# Values estimated by a neural network for real and hypothetical materials (not calculations)

ML-r2SCAN predicts that IrNi₆Mg (space group #123) has a hydrostatic bulk modulus of 195 GPa.
ML-r2SCAN+rVV10 predicts that BaCa₃CoSiTe₅ (space group #2) has a Debye temperature θ_D of 218 K.
ML-r2SCAN predicts that Mn₂Si₃ (space group #116) has a μ_0M of 0.36 T.
ML-r2SCAN gives F₂N₂ (space group #189) a k²_max (thickness-shear mode) of 1 %.
ML-r2SCAN gives AgAsO₄ (space group #65) an estimated band gap with SOC of 0.2 eV.
ML-r2SCAN predicts that Rb2YPuO6 (space group Fm-3m) (at 300 K) has a heat-capacity-weighted mean anharmonic linewidth relative to frequency (%) of 1.9.
ML-r2SCAN gives Ca₂Pt₆B (space group #225) an optical reflectivity R at 633 nm of 63 %.
ML-r2SCAN predicts that Cs₁₀IClO₁₂ (space group #1) (absolute temperature 300 K) has a heat-capacity-weighted mean anharmonic linewidth relative to frequency (%) of 7.1.
ML-r2SCAN predicts that Hf₂Mg₁₀Sc₇Ti (space group #123) has a density of 3.5 g cm⁻³.
ML-r2SCAN+rVV10 predicts that La6IrNi (space group Amm2) has a hyperbolic bandwidth of 0.00 eV.
ML-r2SCAN predicts that NiLu₅S₈ (space group #216) has a V/N of 23 A^3/atom.
ML-r2SCAN with HSE06 band edges predicts that a Hf-on-As substitution in Ag₂As₄O₁₁ (space group #12) (remark: further charges may be stable) has an E_c − ε(0/+1) of 2.3 eV.
ML-r2SCAN predicts that Zn5N3 (space group P-3m1) has a ν of 0.32.
ML-r2SCAN predicts that Y5Ti2VCu2AgAu (space group Cm) has a μ_0M of 0.01 T.
ML-r2SCAN gives CoAu₇Bi₆Te₁₀ (space group #148) an elastic modulus (E) of 53 GPa.
ML-r2SCAN gives SrPdIn (space group #12) a ρλ of 20 ×10⁻¹⁶ Ω m².